Surrogate-model predictions

| formula | functional | remark | result |
|---|---|---|---|
| GST124(0001)/indium nitride (0001)B junction | ML-estimated r2SCAN+rVV10 | - | work per unit area to separate the interface into two free surfaces 0.56 J m⁻² |
| P4/mmm PdHg(101) on R3m NiS(11-20) | ML-estimated r2SCAN+rVV10 | - | work per unit area to separate the interface into two free surfaces 1.35 J m⁻² |
| SrCaGe(101)/argon(111) junction | ML-estimated r2SCAN+rVV10 | - | work per unit area to separate the interface into two free surfaces 0.11 J m⁻² |
| sodium(110) on top of yttrium orthosilicate (−111) (X2 oxyorthosilicate structure) | ML-estimated r2SCAN+rVV10 | this method failed a lab check: a work of adhesion's change between two substrates | reversible work per unit area to separate the interface into two free surfaces 0.79 J m⁻² |
| trigonal germanium dioxide (10-10)/gallium selenide (0001) [P63/mmc] junction | ML-estimated r2SCAN+rVV10 | - | work per unit area to separate the interface into two free surfaces 0.11 J m⁻² |
| P63/mmc ZrNi3(10-10) on Fm-3m InTe(100) | ML-estimated r2SCAN+rVV10 | - | work per unit area to separate the interface into two free surfaces 2.15 J m⁻² |
| indium antimonide (111)A/gallium phosphate (0001) junction | ML-estimated r2SCAN+rVV10 | - | work per unit area to separate the interface into two free surfaces 1.48 J m⁻² |
| SrMg(110)/Ca4As2O(101) junction | ML-estimated r2SCAN+rVV10 | this method failed a lab check: work of separation | work per unit area to separate the interface into two free surfaces 0.83 J m⁻² |